# A fitted model's guesses

Si and Nd on each other's sites in NdSi2Pd9 in P4/mmm (charge: 0) was studied in ML-r²SCAN, where its site-exchange energy for two neighboring atoms equals 1.6 eV.

The Ge–W antisite pair in monoclinic GeW₇Se₈S₈ in Pm (charge: 0) was studied in ML-r2SCAN+rVV10, where its site-exchange energy for two neighboring atoms equals 3.7 eV.

The Re–Sc antisite pair in hexagonal Sc₉Re₄Ni in P6₃/mmc (charge: 0) was studied in ML-r²SCAN, where its site-exchange energy for two neighboring atoms equals 2.6 eV.

The Ra–Mg antisite pair in tetragonal Ra₇MgGe₈O₂₄ in I4mm (charge: 0) was studied in ML-r²SCAN, where its site-exchange energy for two neighboring atoms equals 2.5 eV.

Within ML-r²SCAN, the Ba–Sn antisite pair in orthorhombic LiBa₂Sn in Pnma (charge: 0) is found to have a site-exchange energy for two neighboring atoms of 2.6 eV.

Within ML-r2SCAN+U, the Mg–Se antisite pair in orthorhombic magnesium selenate in Cmmm (charge: 0) is found to have a site-exchange energy for two neighboring atoms of 2.5 eV.

Within ML-r²SCAN, the La–Si antisite pair in triclinic Cr₄LaSi₇ in P-1 (charge: 0) is found to have a site-exchange energy for two neighboring atoms of 4.3 eV.

The Ge–Se antisite pair in trigonal Sn₁₁GeSe₂₄ in P-3m1 (charge: 0) was studied in ML-r2SCAN+rVV10, where its site-exchange energy for two neighboring atoms equals 2.3 eV.

Within ML-r²SCAN, C and Ir on each other's sites in ScIr3C4 in P63/m (charge: 0) is found to have a site-exchange energy for two neighboring atoms of 3.4 eV.

Within ML-r²SCAN, the P–O antisite pair in monoclinic Ta₈SbP₇O₈ in C2 (charge: 0) is found to have a site-exchange energy for two neighboring atoms of 2.6 eV.

Er and S on each other's sites in Er2ZrGe2S7 in I-42m (charge: 0) was studied in ML-r2SCAN+rVV10, where its site-exchange energy for two neighboring atoms equals 5.4 eV.

Within ML-r²SCAN, the Ir–Al antisite pair in cubic YIr₂Al in Fm-3m (charge: 0) is found to have a site-exchange energy for two neighboring atoms of 2.9 eV.

The Ge–Zn antisite pair in orthorhombic Ti₂GeZn₃ in C222₁ (charge: 0) was studied in ML-r²SCAN, where its site-exchange energy for two neighboring atoms equals 0.3 eV.

The As–Co antisite pair in rhombohedral barium cobalt arsenate in R-3 (charge: 0) was studied in ML-r2SCAN+U, where its site-exchange energy for two neighboring atoms equals 4.8 eV.

Within ML-r²SCAN, the Cu–Sn antisite pair in orthorhombic Ca₃Cu₂Sn₂ in Immm (charge: 0) is found to have a site-exchange energy for two neighboring atoms of 0.9 eV.

Within ML-r2SCAN+rVV10, the Al–Te antisite pair in orthorhombic Al₂O₂(TeO₃) in Aem2 (charge: 0) is found to have a site-exchange energy for two neighboring atoms of 3.0 eV.

Within ML-r²SCAN, Fe and Pt on each other's sites in Fe3Pt8 in C2/m (charge: 0) is found to have a site-exchange energy for two neighboring atoms of 0.2 eV.

The Gd–Mo antisite pair in monoclinic gadolinium molybdate in P2/c (charge: 0) was studied in ML-r²SCAN, where its site-exchange energy for two neighboring atoms equals 4.8 eV.

Within ML-r²SCAN, Ir and Al on each other's sites in AlIr3 in Pm-3m (charge: 0) is found to have a site-exchange energy for two neighboring atoms of 1.2 eV.

The Mg–Si antisite pair in tetragonal Ag₂MgSiTe₄ in I-4 (charge: 0) was studied in ML-r2SCAN+rVV10, where its site-exchange energy for two neighboring atoms equals 1.2 eV.

Within ML-r²SCAN, the C–Ir antisite pair in rhombohedral Ba₇Ir₁₂C₁₂ in R-3m (charge: 0) is found to have a site-exchange energy for two neighboring atoms of 3.1 eV.

Within ML-r2SCAN+rVV10, the Te–Ti antisite pair in orthorhombic TiTe₅ in Cmcm (charge: 0) is found to have a site-exchange energy for two neighboring atoms of 2.4 eV.

The Mg–Pt antisite pair in orthorhombic MgScZn₂Pt₂ in Pnma (charge: 0) was studied in ML-r²SCAN, where its site-exchange energy for two neighboring atoms equals 1.4 eV.

Within ML-r²SCAN, the K–Bi antisite pair in tetragonal KBiMo₄O₁₄ in I4 (charge: 0) is found to have a site-exchange energy for two neighboring atoms of 0.7 eV.

The Fe–Sm antisite pair in monoclinic Sm₄Fe₃B₆ in C2/m (charge: 0) was studied in ML-r²SCAN, where its site-exchange energy for two neighboring atoms equals 3.6 eV.

Mn and Si on each other's sites in VMnSi in Ima2 (charge: 0) was studied in ML-r²SCAN, where its site-exchange energy for two neighboring atoms equals 2.1 eV.

Within ML-r²SCAN, the Ge–V antisite pair in tetragonal Ba₃V₂Ge₂As₂O₅ in I4/mmm (charge: 0) is found to have a site-exchange energy for two neighboring atoms of 1.9 eV.

The Te–Mg antisite pair in orthorhombic MgZn₃Te₄ in Pmn2₁ (charge: 0) was studied in ML-r2SCAN+rVV10, where its site-exchange energy for two neighboring atoms equals 4.4 eV.

The Ca–Au antisite pair in hexagonal Ca₂YAu₂ in P-62m (charge: 0) was studied in ML-r²SCAN, where its site-exchange energy for two neighboring atoms equals 1.7 eV.

Within ML-r²SCAN, Ga and Bi on each other's sites in BiGaF6 in R-3 (charge: 0) is found to have a site-exchange energy for two neighboring atoms of 2.4 eV.

Within ML-r²SCAN, the Cu–Ba antisite pair in triclinic BaCu₂F₈ in P-1 (charge: 0) is found to have a site-exchange energy for two neighboring atoms of 3.7 eV.

The Ac–Re antisite pair in tetragonal Ac₂ReO₅ in I4/m (charge: 0) was studied in ML-r²SCAN, where its site-exchange energy for two neighboring atoms equals 6.4 eV.